Machine-learning estimates, not calculations

LaAlO3, mobile interstitial Au in the +3 charge state, rhombohedral by estimated r2SCAN => kinetic barrier to long-range diffusion 2.26 eV
NiSi2, Ge(Ni) diffusing via V(Ni), fluorite-type by surrogate r2SCAN => migration barrier 3.07 eV
MgO (Fm-3m), migration of interstitial tellurium, rock-salt, charge 0 by ML-predicted r2SCAN => migration energy 0.93 eV
Ag, Ag-site Fe with an adjacent Ag vacancy, fcc by ML-r2SCAN => migration barrier 0.62 eV
AlAs (F-43m), C migration by the vacancy mechanism, zinc-blende, on As's site, paired with a vacancy of As, charge -2 by ML-estimated HSE06 => hopping barrier for long-range diffusion 2.62 eV
Cu (Fm-3m), Cu-site K with an adjacent Cu vacancy, fcc by ML-estimated r2SCAN => diffusion barrier 1.47 eV
MoS2, diffusing P interstitials in charge state +3, bulk 2H by ML-estimated r2SCAN => migration barrier 1.32 eV
HfO2, +2 state of diffusing Fe interstitials, polar orthorhombic by ML-estimated r2SCAN => diffusion barrier 2.82 eV
tungsten(IV) selenide (No. 194), vanadium interstitial migration, bulk 2H, doubly positive by estimated DFT (r2SCAN) => migration barrier 1.33 eV
wurtzite ZnO, Ti substituting Zn and migrating via a Zn vacancy carrying total charge 0 by ML-predicted r2SCAN => energy barrier for diffusion (excluding formation) 1.4 eV
SiC (P63mc), N migration by the interstitial mechanism, 4H, charge +1 by ML-predicted r2SCAN => migration barrier 2.41 eV
Si (Fd-3m), vacancy-mediated Cr diffusion, diamond-cubic, on Si's site, paired with a vacancy of Si, charge +2 by ML-estimated r2SCAN => migration barrier 1.63 eV
zinc-blende InP, interstitially diffusing W [+2] by ML-estimated HSE06 => migration enthalpy 1.44 eV
ZnTe (F-43m), Be(Zn) diffusing via V(Zn) with charge -2, zinc-blende by ML-estimated r2SCAN => diffusion barrier 1.52 eV
GeO2 (P42/mnm), Lu migration by the vacancy mechanism, rutile, on Ge's site, paired with a vacancy of Ge, charge -5 by ML-predicted r2SCAN => migration barrier 2.71 eV
Ga2O3, 0 state of interstitial Fe atoms, β-phase by ML-estimated r2SCAN => migration energy 0.25 eV
CoSi2 (Fm-3m), Cd migration by the vacancy mechanism, fluorite-type, on Co's site, paired with a vacancy of Co by ML-r2SCAN => hopping barrier for long-range diffusion 2.89 eV
bixbyite Sc2O3, Sb(i) [+3] by estimated r2SCAN => migration barrier 1.83 eV
ZrO2, N(O) diffusing via V(O) [+1], tetragonal by ML-estimated r2SCAN => migration barrier 1.12 eV
zinc-blende CdTe, 0 state of interstitial Ge atoms by estimated r2SCAN => migration enthalpy 0.55 eV
In0.5Ga0.5As, with In and Ga in alternate (001) planes (the real alloy is mostly random), Ru on interstitial sites carrying total charge +1 by surrogate r2SCAN => migration barrier 0.51 eV
ZnSe (F-43m), Ti migration by the interstitial mechanism, zinc-blende, charge +1 by ML-predicted r2SCAN => migration barrier 1.01 eV
TaC, Zn substituting Ta and migrating via a Ta vacancy, rock-salt by ML-predicted r2SCAN => migration barrier 4.22 eV
YF3, Ta on interstitial sites in the +2 charge state, orthorhombic by estimated r2SCAN => diffusion barrier 1.74 eV
wurtzite BeO, I_i^+1 by ML-r2SCAN => energy barrier for diffusion (excluding formation) 1.84 eV
TaN (P-6m2), substitutional Pd on the N sublattice diffusing with a N vacancy, WC-type by surrogate r2SCAN => kinetic barrier to long-range diffusion 4.82 eV
TiO2 (I41/amd), Ni atom at an interstitial site with charge 0, anatase by ML-r2SCAN => migration enthalpy 0.68 eV
Y3Al5O12, interstitially diffusing Fe in the 0 charge state, garnet by ML-estimated r2SCAN => migration barrier 0.54 eV
ZrSiO4 (I41/amd), As_O–V_O complex, q = +1, zircon-type by ML-estimated r2SCAN => migration enthalpy 2.61 eV
diamond, interstitial Mg atom carrying total charge 0 by ML-estimated r2SCAN => migration barrier 1.89 eV
Co (P63/mmc), Co-site Hf with an adjacent Co vacancy, hcp by surrogate r2SCAN => migration barrier 1.1 eV
HfZrO4 (Pc), Fe(i) in the +4 charge state, ordered ferroelectric by ML-HSE06 => long-range migration barrier 2.42 eV